Estimates, from a fitted model

# ML-estimated bulk modulus K [gigapascals]; ML-estimated isotropic shear modulus [GPa]
Ir0.99Co0.01 is 354 219
Zn10Rh2Sr is 94 46.4
Sn2Ir5 is 251 84
AlFeCrPd (Im-3m) is 153 53
SiK4 is 9.6 4.01
La2SSe2 is 66 30.8
CuCS3 is 25.5 12.5
CeMnO3 is 138 65
Mn2SmSb2 is 49.4 28.8
Sb9NO25 (I-4) is 99 48.4
TeSnSe4 is 30.6 16.1
Cu0.94Ni0.06GeO3 is 49.9 33.3
Yb3Rb3Sb4 is 28.5 12.8
NiZrF6 (R-3) is 12.5 25.2
Ba3RhF9 is 51 21.5
In0.539Nb3Te3.8P0.2 is 73 36.0
Pr8Fe is 32.3 13.6
Ir5CrY2O2 is 231 92
CaNaF3 is 57 31.9
ScHCl2 is 29.2 20.0
Cu2SiGe2O8 is 84 45.2
neodymium diselenide is 74 37.3
Ba0.9La0.1FeO2.833 is 126 64
terbium trihydride is 85 53